Surrogate-model predictions for possibly hypothetical materials

* monoclinic Cu2GeS3(010)/t-HfO2(100) stack: ML-r2SCAN+rVV10 interface dipole 2.09 eV
* orthorhombic Mn7PtO16 (Cmmm, orthorhombic): ML-r2SCAN+U magnetisation 0.020 T
* C4H4I4O2Zn (P21/c), (10-2) surface: ML-r2SCAN+rVV10 filled surface states above valence top 0.342 eV
* BaLa2Ni4Ga3 (P-4m2): ML-DFT (r2SCAN) least unscreened plasma energy over polarisations 2.12 eV
* rhombohedral KScTl2F6 (R-3, rhombohedral): ML-r2SCAN+rVV10 distance to the next valence band 0.049 eV
* cubic LaIrP (P213, cubic): ML-DFT (r2SCAN) hydrostatic bulk modulus 135 GPa
* cubic Cu9Al3Ge (P-43m, cubic): ML-DFT (r2SCAN) elastic constant (C11) 225 GPa
* LiTlHAsO3 (C2): ML-r2SCAN+rVV10 shifted to the HSE06 gap direct absorption at 589 nm 0.0 per μm